The tabulated ML-estimated lattice component of the thermal conductivity of ZrPb0.2Co0.8As is 5.9 W/m·K.
Take the ML-estimated shear modulus of In0.49Pb0.51 to be 11.3 GPa.
The ML-estimated bulk modulus associated with hexagonal Os3N (space group P-6m2) is 427 GPa.
Cs0.81Rb0.19Br (ML-estimated forbidden gap: 6.2 eV)